Estimates for ideal, clean interfaces

We ran ML-estimated r2SCAN+rVV10 on Pm-3m NdCd(110) deposited on Fm-3m cobalt disilicide (110) and found that its work of separation is 3.1 J/m².

When Cmcm LaRh(010) deposited on Fm-3m ytterbium(100) is calculated with ML-estimated r2SCAN+rVV10, the work of separation is 1.4 J/m².

When Sc(0001) on MoSi2(110) (molybdenum disilicide structure) is calculated with ML-estimated r2SCAN+rVV10 (remark: this method has passed no lab check, and failed one on pairs that react), the work of separation is 3.5 J/m².

We ran ML-estimated r2SCAN+rVV10 on Pm-3m LaCd(110) deposited on Pm-3m FeCo(110) and found that its work of separation is 3 J/m².

When Pm-3m cobalt aluminide (110) deposited on F-43m indium phosphide (111)B is calculated with ML-estimated r2SCAN+rVV10 (remark: this method failed a lab check: work of separation), the work of separation is 2.3 J/m².

We ran ML-estimated r2SCAN+rVV10 on Fm-3m calcium selenide (100) deposited on Fm-3m potassium hexachloropalladate(IV) (100) and found that its work of separation is 0.2 J/m².